Surrogate-model predictions

When molybdenum incorporated on the zinc sublattice paired with magnesium incorporated on the zinc sublattice (Mo_Zn–Mg_Zn) in wurtzite OZn is calculated with ML-estimated HSE, the binding energy of the complex (energy cost of separating the pair) for Mg_Zn⁰ + Mo_Zn⁺² ⇌ (Mg_Zn-Mo_Zn)⁺² is -0.01 eV.
When rhenium incorporated on the gallium sublattice paired with lanthanum incorporated on the zinc sublattice (Re_Ga–La_Zn) in monoclinic GaInO4Zn (space group P2/m) (ordered alloy) is calculated with ML-predicted HSE (remark: shallow levels aren't counted), the (+5/+4) transition level above the valence band is 1.01 eV.